Neural-network predictions (not first-principles results)

orthorhombic perovskite-structured LaScO3 (100)/In (101) interface by ML-r2SCAN+rVV10 with HSE06 band edges => n-type barrier height 2.1 eV
rock salt-structured LiF (110)/Hf (0001) interface by ML-r2SCAN+rVV10 with HSE06 band edges => n-type barrier height 4.7 eV
CuAu(101) on Nb2O5(100) (B-type pentoxide structure) by ML-r2SCAN+rVV10 with HSE06 band edges => n-type barrier height 0.4 eV
W(110) on Sn-ended SrSnO3(010) (orthorhombic perovskite structure) by ML-r2SCAN+rVV10 with HSE06 band edges => n-type barrier height 0.3 eV
berlinite-structured AlPO4 (10−12)/NiAl (110) interface by ML-r2SCAN+rVV10 with HSE06 band edges => n-type barrier height 2.8 eV
β-YF3-structured YF3 (111)/Pt (001) interface by ML-r2SCAN+rVV10 with HSE06 band edges => n-type barrier height 5.2 eV
β-YF3-structured YF3 (001)/Cu (111) interface by ML-r2SCAN+rVV10 with HSE06 band edges => n-type barrier height 4.5 eV
molybdite-structured MoO3 (100)/Fe (110) interface by ML-r2SCAN+rVV10 with HSE06 band edges => n-type barrier height 0.4 eV